Rough figures, taken from calculations and perturbed at random

[approximate HSE06] wurtzite AlN, one O atom in place of a host N atom paired with S on the N sublattice at nearest-neighbour distance: defect-pair binding energy for O_N(-1) + S_N(+1) → O_N–S_N(0) = 1.25 eV
[approximate HSE06] monoclinic HfO2 in P21/c, In on Hf's site next to Si on Hf's site (remark: the host may rearrange around In_Hf–Si_Hf(+1)): ε(+1/0) above the valence band maximum = 0.04 eV
[approximate HSE06] monoclinic ZrO2 in P21/c, Y occupying one Zr site adjacent to one Ta atom in place of a host Zr atom: transition level above valence band (0/-1) = 5.07 eV
[approximate HSE06] β-Si3N4, Si at a site normally held by N next to Al on the Si sublattice: ε(+2/0) above the valence band maximum = 1.23 eV
[approximate HSE06] Hf0.5Zr0.5O2 in hafnia's polar orthorhombic form, with Hf and Zr in alternate (001) planes, F_O-O_i pair (remark: the host may rearrange around F_O–O_i(+2)): binding energy (positive if they attract) (F_O(+1) + O_i(+1) → F_O–O_i(+2)) = -0.39 eV
[approximate HSE06] alpha-Al2O3 in R-3c, Ge occupying one Al site with one La atom in place of a host Al atom as its nearest neighbour: complex binding energy, Ge_Al(+1) + La_Al(+2) → Ge_Al–La_Al(+3) = -0.25 eV
[approximate HSE06] beta-Ga2O3 in C2/m, Ca_Ga-Zr_Ga pair: equilibrium binding energy at the conduction band's bottom = 0.61 eV
[approximate HSE06] 4H-SiC, first-neighbour pair formed by Si substituting for C and the Sc-on-Si substitution: energy lowering upon pairing, Sc_Si(0) + Si_C(+1) + 2 h⁺ → Sc_Si–Si_C(+3) = 2.98 eV
[approximate HSE06] α-quartz SiO2 in P3221, nearest-neighbour configuration of the F interstitial and Mg on the Si sublattice (remark: Mg_Si–F_i(-1) can rearrange into a lower defect; Mg_Si–F_i can rearrange into a lower defect): -1/-2 charge-state transition energy above the VBM = 3.16 eV
[approximate HSE06] InGaZnO4 in P2/m, Sn_Ga-V_Zn complex, an ordered alloy (remark: the host may rearrange around v_Zn(0)): binding energy in the neutral charge state = 2.09 eV